ML-r2SCAN meta-GGA gives a-SiTaON (19.7 at.% Si, 14.9 at.% Ta, 43.2 at.% O and 22.2 at.% N) (remark: a learned potential made the glass) a formation energy per atom (ΔEf) of -2.2 eV per atom. ML-r2SCAN+D3 gives a-Se-As-Ge (17 at.% As and 6 at.% Ge, balance Se) (remark: a learned potential made the glass) a formation energy per atom (ΔEf) of 0.0 eV per atom. ML-r2SCAN meta-GGA predicts that amorphous lanthanum silicon tantalum oxide (Si/(La+Si+Ta) = 0.33, Ta/(La+Si+Ta) = 0.29) (remark: a learned potential made the glass) has a formation energy per atom (ΔEf) of -3.3 eV per atom. ML-r2SCAN+D3 gives amorphous Sb26Si11As9Se54 (remark: a learned potential made the glass) a formation energy per atom (ΔEf) of -0.2 eV per atom. ML-r2SCAN+D3 predicts that a-S-Ge-As (26 at.% Ge and 13 at.% As, balance S) (remark: a learned potential made the glass) has a formation energy per atom (ΔEf) of -0.2 eV per atom. ML-r2SCAN meta-GGA predicts that amorphous Ta93La7 oxynitride with 6% N (remark: a learned potential made the glass) has a formation energy per atom (ΔEf) of -2.8 eV per atom. ML-r2SCAN+D3 predicts that a-Te-Se-Sb-Ga (36 at.% Se, 19 at.% Sb and 8 at.% Ga, balance Te) (remark: a learned potential made the glass) has a formation energy per atom (ΔEf) of -0.1 eV per atom. ML-r2SCAN+D3 gives a-Se-Si (37 at.% Si, balance Se) (remark: a learned potential made the glass) a formation energy per atom (ΔEf) of -0.4 eV per atom. ML-r2SCAN+D3 gives a-Te-Ge-Sb (16 at.% Ge and 8 at.% Sb, balance Te) (remark: a learned potential made the glass) a formation energy per atom (ΔEf) of 0.1 eV per atom. ML-r2SCAN meta-GGA gives amorphous silicon tantalum aluminum magnesium oxide (Ta/(Si+Ta+Al+Mg) = 0.32, Al/(Si+Ta+Al+Mg) = 0.14, Mg/(Si+Ta+Al+Mg) = 0.13) (remark: a learned potential made the glass) a formation energy per atom (ΔEf) of -3.0 eV per atom. ML-r2SCAN+D3 predicts that a-Sb-Se (45 at.% Se, balance Sb) (remark: a learned potential made the glass) has a formation energy per atom (ΔEf) of -0.1 eV per atom. ML-r2SCAN meta-GGA predicts that a-SiAlYON (22.9 at.% Si, 9.2 at.% Al, 8 at.% Y, 35.9 at.% O and 23.9 at.% N) (remark: a learned potential made the glass) has a formation energy per atom (ΔEf) of -2.3 eV per atom. ML-r2SCAN meta-GGA predicts that amorphous silicon calcium oxide (Ca/(Si+Ca) = 0.42) (remark: a learned potential made the glass) has a formation energy per atom (ΔEf) of -3.1 eV per atom. ML-r2SCAN+D3 gives a-Se-Te-As-Ge-Si (19 at.% Te, 18 at.% As, 8 at.% Ge and 6 at.% Si, balance Se) (remark: a learned potential made the glass) a formation energy per atom (ΔEf) of -0.1 eV per atom. ML-r2SCAN+D3 predicts that a-Se-Ge-Al (34 at.% Ge and 7 at.% Al, balance Se) (remark: a learned potential made the glass) has a formation energy per atom (ΔEf) of -0.3 eV per atom. ML-r2SCAN+D3 predicts that amorphous Ga41Te59 (remark: a learned potential made the glass) has a formation energy per atom (ΔEf) of -0.3 eV per atom.